Calculated results with some random noise added

approximate hybrid DFT (HSE06) run on rutile SnO2, complex formed by interstitial H and a Ga atom occupying a Sn lattice site finished: transition level above valence band (+1/0) = 0.04 eV
approximate hybrid DFT (HSE06) run on cubic C in Fd-3m, No. 227, Ge–vacancy pair finished: binding energy (positive if they attract) (Ge_C(0) + v_C(+1) → Ge_C–v_C(+1)) = 5.46 eV
approximate hybrid DFT (HSE06) run on baddeleyite-type HfO2, complex formed by interstitial H and a Nb atom occupying a Hf lattice site finished: transition level above valence band (-1/-2) = 4.44 eV
approximate hybrid DFT (HSE06) run on wurtzite GaN in P63mc, As on N's site next to Zn on Ga's site (remark: As_N–Zn_Ga can rearrange into a lower defect) finished: transition level above valence band (+1/0) = -0.26 eV